* orthorhombic MgS in Pnma, orthorhombic, Cl dopant on a S site, at the allowed chemical potentials that minimize its formation energy: ML-r2SCAN+rVV10 with HSE06 band edges (remark: further charges may be stable) formation energy with Fermi level in mid gap -0.37 eV
* orthorhombic BeHg2Te3 in Cmc2_1, orthorhombic, Li dopant on a Hg site, at the allowed chemical potentials that minimize its formation energy: ML-r2SCAN+rVV10 with HSE06 band edges (remark: further charges may be stable) formation energy with Fermi level in mid gap -0.10 eV